Calculated results with some random noise added

We ran approximate HSE on a nearest-neighbor N<sub>O</sub>–Sn<sub>Si</sub> pair in low quartz (SiO<sub>2</sub>) (remark: the host may rearrange around N_O–Sn_Si(+3); N_O–Sn_Si(+3) may not be converged) and found that its pair binding energy ((N<sub>O</sub>-Sn<sub>Si</sub>)<sup>+3</sup> from N<sub>O</sub><sup>+1</sup> + Sn<sub>Si</sub><sup>0</sup> + 2 h⁺, energy released on pairing) is 1.38 eV.